Task: estimate the ML-HSE06+SOC result for the interface of Hg₀.₁₈₇₅Cd₀.₈₁₂₅Se₀.₈₇₅Te₀.₁₂₅ with In₀.₅₆₂₅Al₀.₁₂₅Ga₀.₃₁₂₅As grown on InP(001) (remark: this method failed a lab check).
Answer: band offset VBM(first layer) − VBM(second layer) -0.29 eV